Approximate values from a learned model (not calculations)

crystal; theory; remark; predicted gap with tail states [eV]
amorphous Mg0.48Si0.4Sc0.12OxNy (N/(N+O) = 0.29); ML-HSE06 hybrid DFT; a learned potential made the glass; 4.18